Estimates, from a fitted model

Columns: ML-estimated band gap [eV]; ML-estimated Young's modulus [GPa]; ML-estimated thermal conductivity [W/(m K)]; ML-estimated volume per atom [Å³]; ML-estimated indentation hardness [GPa]
Sr$_{2}$CaTe$_{2}$O$_{8}$ | 3.82, 137, 1.39, 13.8, 6.9
Sr$_{3}$AlRhO$_{6}$ (strontium aluminum rhodium oxide) | 2.69, 181, 2.19, 13.0, 9.2
NH$_{18}$Re$_{2}$Ga$_{6}$AsF$_{2}$ | 3.79, 27.2, 1.67, 12.0, 2.13
Gd$_{9}$CrSn$_{2}$Te$_{8}$O$_{11}$ | 0.72, 81, 1.44, 21, 4.00
Na$_{2}$S$_{0.3}$Se$_{0.7}$ | 2.14, 39.8, 3.83, 25, 0.83
In$_{0.26}$Al$_{0.74}$N (indium aluminum nitride) | 3.92, 258, 20.2, 11.6, 13.5
Ba$_{1.31}$Sr$_{0.57}$Ta$_{15}$O$_{32}$ (barium strontium tantalum oxide) | 0.36, 185, 2.58, 12.5, 12.6
K2Ga2Se5 | 2.16, 29.1, 1.06, 29, 1.29
Ta$_{4}$PNO$_{11}$ | 3.49, 179, 2.64, 12.8, 9.6
NaSrAs$_{0.25}$V$_{0.75}$O | 0.90, 78, 1.74, 19.0, 3.25
CdAl1.6Sc0.4Se4 | 2.73, 49.5, 1.22, 26, 2.34
Al2As2Eu | 0.76, 95, 6.0, 24, 4.72
CsCeCd$_{0.85}$Mn$_{0.15}$Se$_{3}$ | 2.26, 34.1, 0.81, 33, 1.49
V$_{2}$Co$_{2}$SiO$_{9}$ | 2.00, 134, 2.43, 11.5, 7.5
FeGeO2 (Pna21) | 1.71, 89, 3.51, 13.3, 4.43
Cs$_{2}$BaP$_{2}$S$_{6}$ | 4.11, 22.8, 0.69, 30, 1.34
Cu$_{0.32}$Bi$_{1.4}$Sn$_{0.6}$As$_{3}$ (copper bismuth tin arsenide) | 0.30, 65, 1.26, 25, 2.08
Eu$_{2}$Hf$_{2}$O$_{5}$Se$_{2}$ | 1.80, 148, 3.19, 16.3, 7.1
Na3WBrO4 | 4.80, 44.1, 1.53, 17.6, 1.85
RbIn$_{3}$As$_{2}$Se$_{2}$ | 1.18, 40.7, 1.49, 30, 2.25
LaLuSe$_{3}$ (lanthanum lutetium selenide) (Pna2$_{1}$, No. 33) | 1.57, 76, 1.05, 26, 2.44
PrMo$_{6}$Cl$_{8}$ (praseodymium molybdenum chloride) | 1.39, 52, 1.16, 22, 2.60
Tl$_{2}$O$_{2.92}$F$_{0.08}$ | 2.36, 89, 2.69, 14.7, 3.40
Rb$_{3}$NaCoF$_{6}$ (rubidium sodium cobalt fluoride) | 4.26, 45.0, 1.18, 17.1, 1.75
Gd$_{2}$Bi$_{2}$TeS$_{2}$Cl$_{6}$ | 1.79, 36.9, 0.54, 28, 1.29
Sr$_{2}$MnSi$_{0.08}$Ge$_{1.92}$O$_{7}$ | 3.57, 83, 1.97, 15.2, 4.71
Ga$_{4}$Pb$_{9}$S$_{15}$ (gallium lead sulfide) (R3m, No. 160) | 1.69, 44.7, 0.86, 25, 1.13
Se$_{0.8}$Te$_{0.2}$ | 1.44, 32.7, 1.23, 28, 0.91
KSb2I7 (P-1) | 2.00, 14.9, 0.411, 42, 0.51
Si$_{3}$Ir$_{2}$ | 0.94, 254, 22.7, 14.3, 14.7
Na$_{6}$Zr$_{2}$Sn$_{6}$S$_{19}$ (sodium zirconium tin sulfide) | 2.03, 37.7, 1.04, 24, 1.27
Sr$_{2}$Pd$_{3}$O$_{8}$ (strontium palladium oxide) | 1.29, 116, 5.4, 13.7, 6.9